Output of a DFT surrogate (not first-principles results)

ML-r²SCAN+U run on triclinic Y2VCr2PtO13 in P-1, no. 2 finished: predicted VBM–CBM gap = 0.8 eV
ML-r²SCAN+rVV10 run on monolayer MoSSe (Se side down) on VSe2 finished: unrelaxed work of separation W_sep = 0.3 J m-2
ML-r²SCAN with HSE06's shift run on glassy Ge-Hf-O-N (cation ratio Ge:Hf = 71:29, N/(N+O) = 0.4) (remark: a learned potential made the glass; this method failed a lab check) finished: predicted Tauc bandgap E_g = 3.5 eV
ML-r²SCAN run on Ta3Cr/a-Al2O3 interface (remark: a learned potential made the glass) finished: unrelaxed work of separation = 2.9 J m-2